formula & symmetry & method & result \\
\hline
HS2IO8 & P21/c, No. 14 & ML-r2SCAN+rVV10 shifted to the HSE06 gap & optical anisotropy Δn (589 nm) 0.24 \\
RuPd4Al2ScSr4 & I-4m2, No. 119 & ML-r²SCAN & resistivity–mean free path product along the worst axis 45 ×10⁻¹⁶ Ω m² \\